Estimated by a model fitted to DFT

Compound & Symmetry & Case & Method & Remark & Result \\
\hline
HfZrO4 & Pc & Ca on Zr's site next to Y on Hf's site, an ordered alloy & ML-estimated HSE06 & shallow levels aren't counted & -1/-3 transition level relative to the CBM (downward) 4.15 eV \\
polar orthorhombic HfO2 & - & nearest-neighbor pair of a Li interstitial and a K atom at an interstitial site & ML-estimated HSE06 & - & binding energy (Fermi level at mid-gap) -0.01 eV \\
CaF2 & Fm-3m & Co_i-Cu_i complex & surrogate HSE06 & shallow levels aren't counted & +2/+1 level relative to the VBM 6.47 eV \\
Si2N2O & Cmc21 & C on O's site next to interstitial H & surrogate HSE06 & - & binding energy with the Fermi level at the valence band's top -0.41 eV \\
4H-SiC & P63mc & Pd on C's site next to Sc on C's site & ML-estimated HSE06 & - & binding energy of the complex formed via Pd_C(+1) + Sc_C(+2) → Pd_C–Sc_C(+3) 0.75 eV \\
cubic Sc2O3 & Ia-3 & Ge at a Sc site next to a V_O vacancy & ML-predicted HSE06 & shallow levels aren't counted & transition level above valence band (+1/0) 4.08 eV \\
hafnon (HfSiO$_{4}$) & - & vanadium interstitial defect paired with gallium replacing hafnium & ML-estimated HSE & shallow levels aren't counted & triple acceptor level (-2/-3) above E$_{v}$ 6.79 eV \\
2H-MoS2 & P63/mmc & C_Mo-In_Mo complex & ML-predicted HSE06 & - & fixed-charge binding energy for C_Mo(-1) + In_Mo(-1) → C_Mo–In_Mo(-2) 0.55 eV \\
monoclinic ZrO2 & - & one P atom in place of a host Zr atom as a nearest neighbour of substitutional Re on the Zr site & surrogate HSE06 & shallow levels aren't counted & E(-3/-4) − E_VBM 5.06 eV \\
ZnO & - & Fe at the Zn position complexed with a vanadium interstitial defect & surrogate HSE06 hybrid DFT & - & binding energy (positive if they attract) (between neutral defects) 0.56 eV \\
zinc-blende ZnS & - & nearest-neighbor pair of a H interstitial and O on the S site & ML-estimated HSE06 & - & energy gain upon O_S(0) + H_i(+1) → O_S–H_i(+1) 0.9 eV \\
wurtzite AlN & - & nearest-neighbour configuration of an interstitial Mn atom and Fe substituting for Al & ML-estimated HSE06 & - & Fermi-level-dependent binding energy at the conduction band's bottom 0.83 eV \\
Al2O3 & - & Te(O) diffusing via V(O) with charge 0, corundum & surrogate r2SCAN & - & long-range migration barrier 4.69 eV \\
rutile TiO2 & - & La_Ti-V_Ti pair & surrogate HSE06 & - & binding energy, neutral complex from neutral partners 0.34 eV \\
rock-salt MgO & - & B replacing a Mg atom next to a Ca_Mg substitution & ML-predicted HSE06 & shallow levels aren't counted & thermodynamic charge transition level (+1/0) from the valence band 5.78 eV \\
silicon & - & extra N atom between lattice sites and a single Ag atom replacing Si on neighbouring sites & surrogate HSE06 & - & binding energy (positive if they attract) (Ag_Si(0) + N_i(+1) → Ag_Si–N_i(+1)) 1.16 eV \\
beta-Si3N4 & P63/m & O_N-Sc_Si complex & ML-estimated HSE06 & - & binding energy (positive if they attract) (O_N(-1) + Sc_Si(-1) → O_N–Sc_Si(-2)) 0.08 eV \\
zinc-blende GaAs & - & Cl_As-V_Ga complex & estimated HSE06 & - & fixed-charge binding energy (q = +1) 1.9 eV \\
ZnTe & F-43m & +2 state of Ge on interstitial sites, zinc-blende & surrogate r2SCAN & - & energy barrier for diffusion (excluding formation) 0.89 eV \\
wurtzite GaN & P63mc & substitutional Sr on the Ga site in the first coordination shell of Cd on the Ga sublattice & surrogate HSE06 & - & binding energy of the complex formed via Cd_Ga(-1) + Sr_Ga(-1) → Cd_Ga–Sr_Ga(-2) -0.48 eV \\
β-Ga2O3 & - & S_O-Sc_Ga complex & ML-predicted HSE06 & - & pair binding energy (S_O(+2) + Sc_Ga(0) → S_O–Sc_Ga(+2)) -0.12 eV \\
α-quartz SiO2 & - & one K atom in an interstitial position as a nearest neighbour of Ga on the O sublattice & surrogate HSE06 & shallow levels aren't counted & transition level below conduction band (+2/+1) 5.17 eV \\
tetragonal rutile SnO2 & - & extra, interstitial Co atom beside Mg substituting for Sn & ML-estimated HSE06 & - & binding energy (positive if they attract) (Mg_Sn(0) + Co_i(+2) → Mg_Sn–Co_i(+2)) 2.19 eV \\
cubic BAs & F-43m & W_B-Na_i pair & estimated HSE06 & shallow levels aren't counted & transition level for +3/+2 relative to the VBM 0.16 eV \\
bulk 2H-WSe2 & - & vacancy of W next to interstitial C & ML-HSE06 & - & binding energy (positive if they attract) (Fermi level at mid-gap) 3.14 eV \\
zinc-blende SiGe & F-43m & substitutional Ca on the Si sublattice next to interstitial Li, an ordered alloy & ML-predicted HSE06 & - & binding energy (positive if they attract) (Ca_Si(-1) + Li_i(+1) → Ca_Si–Li_i(0)) 0.69 eV \\
rutile GeO2 & - & first-neighbour pair formed by the P-on-O substitution and Ti occupying one Ge site & surrogate HSE06 & - & binding energy (positive if they attract) (Fermi level at the conduction band's bottom) -0.19 eV \\